Estimates, from a fitted model

For each compound: ML-estimated highest phonon frequency [cm^-1]; ML-estimated formation energy [eV per atom]; ML-estimated volume per atom [Å³]; ML-estimated thermal conductivity λ [W/(m K)]
LuI is 130, -1.11, 31, 3.61
Sr7CrSi2Bi2O17 is 1000, -2.78, 15.5, 1.15
Pmn2<sub>1</sub> Ag<sub>2</sub>GeMnSe<sub>4</sub> is 280, -0.39, 25, 0.496
RbInO2 is 490, -1.82, 15.4, 4.19
O<sub>8</sub>TeV<sub>2</sub> is 1000, -1.85, 13.0, 4.60
Fm-3m Na<sub>0.4</sub>Rb<sub>0.6</sub>F is 250, -2.91, 18.2, 1.77
AgBaI<sub>5</sub>Rb<sub>2</sub> is 130, -1.52, 43, 0.355
K2Pd0.03Pt0.97C2 is 1900, -0.11, 24, 2.85
Cl<sub>13</sub>K<sub>4</sub>NbPd<sub>2</sub> is 370, -1.59, 26, 0.76
Fd-3m ZnGa<sub>0.15</sub>Fe<sub>1.85</sub>O<sub>4</sub> is 670, -1.79, 10.6, 7.0
Tb<sub>2</sub>Te<sub>3</sub> is 160, -1.60, 31, 1.06
C<sub>2</sub>FeK is 1500, 0.13, 18.4, 8.3
CS<sub>2</sub>Tl is 1200, -0.06, 22, 1.04
K9YGa9As13 is 290, -0.61, 27, 1.56
CaIr<sub>0.17</sub>Pt<sub>0.83</sub>O<sub>3</sub> is 670, -1.81, 11.5, 5.4
BrCu<sub>3</sub>O<sub>3</sub>Te is 600, -0.73, 16.3, 0.91
Li<sub>2</sub>MgMo<sub>2</sub>O<sub>8</sub> is 950, -2.34, 13.1, 2.14
Tl3Ti3O8 is 800, -2.43, 15.6, 2.17
Cl<sub>2</sub>O<sub>5</sub>Sr<sub>3</sub>W is 890, -2.91, 18.4, 1.45
Mg<sub>2</sub>S<sub>4</sub>Si is 560, -1.37, 19.8, 2.45
Y2Zr2O7 is 780, -3.84, 13.1, 2.21
CaGe<sub>2</sub>Pt<sub>2</sub> is 240, -0.79, 18.4, 19.5
GeLi<sub>2</sub>MgO<sub>4</sub> is 770, -2.50, 10.9, 7.8
VTlMoO7 is 1000, -1.80, 14.4, 1.46